Compound & Symmetry & Theory & Remark & Result \\
\hline
MgBiO3 & Pnma, No. 62 & ML-r2SCAN & - & predicted band gap 0.00 eV \\
AlP/GaAs0.1875P0.8125 on GaAs(001) & - & ML-HSE06 with spin–orbit coupling & this method failed a lab check & electron barrier from the first layer into the second 0.43 eV \\